Surrogate-model predictions

## Sr(111) on HfGeO4(001) (scheelite structure)
estimated r²SCAN+rVV10 results
remark: this method failed a lab check: a work of adhesion's change between two substrates
W<sub>sep</sub>: 2.33 J/m²

## film of MgAg(110) on BiInO<sub>3</sub>(100)
estimated r²SCAN+rVV10 results
remark: this method failed a lab check: work of separation
W<sub>sep</sub>: 1.67 J/m²

## Cmcm CaAg(111) on P4/mmm MnGa(001)
estimated r²SCAN+rVV10 results
W<sub>sep</sub>: 2.12 J/m²

## R-3m B6O(0001) on P63/mmc MoS2(0001)
estimated r²SCAN+rVV10 results
W<sub>sep</sub>: 0.76 J/m²

## Fm-3m CeO2(110) on Pnma NdGaO3(001)
estimated r²SCAN+rVV10 results
W<sub>sep</sub>: 1.84 J/m²

## film of Li(110) on Ti(10-11)
estimated r²SCAN+rVV10 results
W<sub>sep</sub>: 1.9 J/m²

## film of BeO(10-10) on KCl(100)
estimated r²SCAN+rVV10 results
W<sub>sep</sub>: 0.6 J/m²

## film of PtSi(100) on LaYO<sub>3</sub>(110)
estimated r²SCAN+rVV10 results
remark: this method failed a lab check: work of separation
W<sub>sep</sub>: 2.17 J/m²

## film of Os(0001) on MoSi<sub>2</sub>(110)
estimated r²SCAN+rVV10 results
remark: this method has passed no lab check, and failed one on pairs that react
W<sub>sep</sub>: 4.76 J/m²

## R-3m SrCN2(01-12) on I41/a SrAu2O4(110)
estimated r²SCAN+rVV10 results
W<sub>sep</sub>: 1.28 J/m²

## film of Be(0001) on WSi<sub>2</sub>(001)
estimated r²SCAN+rVV10 results
W<sub>sep</sub>: 2.48 J/m²

## film of Cu(100) on TbZn(110)
estimated r²SCAN+rVV10 results
W<sub>sep</sub>: 2.77 J/m²